Surrogate-model predictions

- ruthenium aluminide (111) (Pm3̄m)/strontium metavanadate (100) (Pnma): surrogate r2SCAN+rVV10 (remark: this method failed a lab check: work of separation) work of separation 0.99 J/m²